Estimates for ideal, clean interfaces

{"compound": "Na(110) in contact with WC-ended W2C(110) (ζ-Fe2N type)", "method": "ML-predicted r²SCAN+rVV10", "remark": "this method has passed no lab check, and failed one on pairs that react", "interface separation energy [J/m2]": 1.52}